Machine-learning estimates for real and hypothetical materials (not calculations):

| formula | symmetry | case | functional | remark | result |
|---|---|---|---|---|---|
| Ca4SiN4 | P21/c | Rh on N's site | ML-r²SCAN with HSE06 band edges | further charges may be stable | transition level above valence band (+1/0) 1.11 eV |
| orthorhombic TiCr | Cmmm, no. 65 | (111) face | ML-r²SCAN | - | surface energy 2.04 J/m² |
| amorphous Ge–Si–As–Se–S (19 at.% Ge, 10 at.% Si, 25 at.% As, 23 at.% Se and 23 at.% S) | - | - | an ML model of a learned potential | - | density 3.59 g/cm³ |
| hexagonal ThTiGe3 | P63/mmc, no. 194 | - | ML-HSE | - | estimated band gap 0.00 eV |
| monoclinic BeSiSbP | Cc, no. 9 | - | ML-r²SCAN+rVV10 | - | mean electron effective mass 0.35 electron masses |
| triclinic Sc2Te5O13 | P-1, no. 2 | - | ML-HSE | - | electronic permittivity 4.33 |
| monoclinic ScP2 | C2/m, no. 12 | (20-1) face | ML-r²SCAN | - | work function 4.92 eV |
| amorphous Fe66B23C11 | - | - | ML-r²SCAN | a learned potential made the glass | formation energy 0.10 eV/atom |
| Li5Ni4MnO10 | P-1 | - | ML-r²SCAN+U+rVV10 | - | estimated band gap 0.36 eV |
| tetragonal CsRbCa2As2 | P4mm, no. 99 | temperature: 300 | ML-r²SCAN+rVV10 | - | mean lattice thermal conductivity with one isotope of each element at 300 K by the Boltzmann equation in r2SCAN 1.31 W/(m K) |
| Ir(111) on KCl(110) (rock salt structure) | - | - | ML-r²SCAN+rVV10 with HSE06 band edges | - | electron barrier 3.27 eV |
| orthorhombic Li5HfN3 | Imm2, no. 44 | (010) face | ML-r²SCAN | - | surface energy 0.97 J/m² |
| PtGa2 on top of AlGaSb2(001) | - | - | ML-r²SCAN | - | interface energy 0.58 J/m² |
| HfRh8 | I4/mmm | (301) surface | ML-RPBE | - | adsorption energy of Cl by RPBE -1.27 eV |
| orthorhombic HfSn | Pnma, no. 62 | Sn/Hf site exchange, charge: 0 | ML-r²SCAN | - | energy to exchange two nearby atoms 3.21 eV |
| Ag2BaSnSe4(100) [I222]/SrV2O6(001) [Pnma] interface | - | - | ML-r²SCAN+rVV10 with HSE06 band edges | - | valence offset (film less substrate) 3.53 eV |